These calculated values have been blurred a little, so none is exact

{"formula": "monoclinic ZrO2", "case": "substitutional Y on the Zr site in the first coordination shell of the Ga_Zr substitutional defect", "xc": "approximate HSE06", "remark": "the host may rearrange around Ga_Zr–Y_Zr(0)", "(0/-2) level measured from the valence band maximum [eV]": 1.72}
{"formula": "GeO2", "sg": "P42/mnm", "case": "Ag interstitial with charge +1, rutile", "xc": "approximate HSE06", "hopping barrier for long-range diffusion (along [0 0 1]) [eV]": 0.38}
{"formula": "monoclinic HfO2", "case": "Ba on Hf's site next to Mg on Hf's site", "xc": "approximate HSE06", "remark": "the host may rearrange around Ba_Hf–Mg_Hf(0); the host may rearrange around Ba_Hf–Mg_Hf(-2)", "CBM-referenced depth of ε(0/-2) [eV]": 4.38}
{"formula": "wurtzite GaN", "sg": "P63mc", "case": "Ca in place of one Ga atom paired with substitutional Mn on the Ga sublattice", "xc": "approximate HSE06", "association energy for Ca_Ga(-1) + Mn_Ga(0) → Ca_Ga–Mn_Ga(-1) [eV]": 0.29}
{"formula": "cuprite Cu2O", "case": "nearest-neighbour pair of the H interstitial and Zn occupying one Cu site", "xc": "approximate HSE06", "binding energy (attraction positive) for Zn_Cu(0) + H_i(0) → Zn_Cu–H_i(0) [eV]": 1.61}
{"formula": "4H-SiC", "case": "Al_Si-O_C complex", "xc": "approximate HSE06", "binding energy (positive if they attract) (Al_Si(-1) + O_C(+1) → Al_Si–O_C(0)) [eV]": 1.09}
{"formula": "wurtzite AlN", "case": "nearest-neighbor pair of a vacant Al site and C replacing a N atom", "xc": "approximate HSE06", "remark": "C_N–v_Al(0) can rearrange into a lower defect; C_N–v_Al can rearrange into a lower defect; v_Al can rearrange into a lower defect", "binding energy with pair and constituents neutral [eV]": 2.32}
{"formula": "bixbyite In2O3", "sg": "Ia-3", "case": "Mg on In's site next to a vacancy of In", "xc": "approximate HSE06", "location of ε(0/-1) above the valence band edge [eV]": 1.63}
{"formula": "α-Al2O3", "case": "Ga replacing an Al atom next to a vacancy on the O site", "xc": "approximate HSE06", "charge-neutral pair binding energy [eV]": 1.44}
{"formula": "tetragonal SrTiO3", "case": "aluminum in place of one titanium atom", "xc": "approximate HSE06", "remark": "sensitive to the host's soft mode; the perfect host can distort, which the reference lacks", "+1/-1 charge-state transition energy above the VBM [eV]": 0.3}
{"formula": "Ga2O3", "case": "+2 state of Ni interstitial, β-phase, unpaired electrons: 2", "xc": "approximate r2SCAN", "migration barrier (along [0 1 0]) [eV]": 0.8}
{"formula": "HfZrO4", "sg": "Pc", "case": "Si_Hf-O_i complex, an ordered alloy", "xc": "approximate HSE06", "transition level above valence band (0/-2) [eV]": 2.45}
{"formula": "Y3Al5O12", "case": "Sb_int^-1, garnet", "xc": "approximate HSE06", "remark": "In r2SCAN a form with the displaced host atom further from the guest, or the host further rearranged, lies up to 0.4 eV below the lowest compact form; The lowest form's or the saddle's largest moves, in the smaller cell and then in HSE06, add up to over 0.8 Å, so HSE06's value is less sure", "migration enthalpy (in all three dimensions) [eV]": 0.75}
{"formula": "TiO2", "sg": "I41/amd", "case": "Ag migration by the interstitial mechanism, anatase, charge +1", "xc": "approximate r2SCAN", "migration barrier (in all three dimensions) [eV]": 0.29}
{"formula": "InGaZnO4", "sg": "P2/m", "case": "one W atom in place of a host In atom and H at an interstitial site side by side, an ordered alloy", "xc": "approximate HSE06", "energy released by the reaction W_In(+1) + H_i(+1) → W_In–H_i(+2) [eV]": -0.31}
{"formula": "CuAu-I ordered InGaAs2", "sg": "P-4m2", "case": "Be on the Ga sublattice with substitutional Sn on the In site as its nearest neighbour, an ordered alloy", "xc": "approximate HSE06", "remark": "Be_Ga–Sn_In(0) can rearrange into a lower defect", "binding energy (Fermi level at the valence band's top) [eV]": 0.28}